Estimates, from a fitted model

For each compound: ML-estimated mean atomic volume [Å³/atom]; ML-estimated formation enthalpy [eV atom⁻¹]; ML-estimated Young's modulus [GPa]; ML-estimated bulk modulus [GPa]
Zr₀.₁₅Ti₂.₈₅Cu₃O: 12.85, -0.89, 195, 169
AuSCl: 24.2, -0.19, 21.3, 20.1
NaZn4V3O12: 12.10, -2.18, 107, 102
Rb₃TaSe₈: 30.9, -0.88, 22.3, 18.0
Cs₂RePdS₆: 27.8, -0.78, 22.1, 17.3
MnH₇Te₃NO₆: 12.48, -0.89, 33.4, 27.9
K₄Sb₃Hg₃S₁₂: 27.7, -0.64, 25.0, 19.1
H₄C₂GeClO: 13.10, -0.40, 14.5, 10.3
Gd₄Zn₅Sn₆: 22.8, -0.56, 95, 66
NiIrAu₄: 15.42, 0.10, 133, 191
CdTe₀.₇₆S₀.₂₄: 31.1, -0.56, 41.0, 46.4
LiH₄SI₄O₆F₃: 16.94, -1.05, 17.6, 14.9
Dy₂Au₅F₂₁: 15.27, -1.98, 31.3, 24.3
K₅Ti₂Ge₂PO₁₃: 14.66, -2.57, 89, 64
TmPt₂Ga: 17.81, -1.03, 138, 148
Cs₂TaF₇: 19.37, -3.39, 20.9, 16.4
ErMn₂H₂BrO₆: 12.50, -2.05, 75, 66
Ba₁₁Sb₄O₂₄: 16.67, -2.61, 96, 95
K₆Mn₂S₇: 27.8, -1.16, 24.5, 22.1
ZrH₁₆N₆: 8.66, -0.34, 27.3, 16.4
MgCoTe₂O₆: 13.64, -1.59, 82, 51
TaH₃Pd: 8.16, -0.13, 126, 160
F₇H₇Cl₅Ti: 15.15, -1.60, 12.0, 8.6
Rb₄Cu₄Br₁₀O [C2/c]: 29.4, -1.13, 17.5, 14.4
Ta₄H₄Se₉O: 18.88, -0.81, 57, 43.3
P₂PdSr: 20.4, -0.90, 101, 81
AuIBr: 31.6, -0.13, 18.5, 16.2
Te₃Mo₂S₄Cl₈O₂: 25.7, -0.74, 20.1, 14.6
Ti₁.₄Zr₀.₆SnC: 15.57, -0.81, 213, 150
Cd3Cs8C4W2N6O10 [P21/c]: 21.2, -1.33, 32.7, 29.3
AlSnP3: 20.3, -0.33, 108, 68
Cs₃Ga₂P₃O₁₂ [Pna2₁]: 17.01, -2.56, 52, 33.8